According to ML-r2SCAN+U, monoclinic Au<sub>2</sub>V<sub>2</sub>O<sub>7</sub> (space group C2/c) has an effective hole mass of 2.28 mₑ.
According to ML-r2SCAN+rVV10 with HSE06 band edges, Zr(0001) on a β-silicon nitride-structured Si<sub>3</sub>N<sub>4</sub>(0001) substrate has a Schottky barrier height for electrons of 3.37 eV.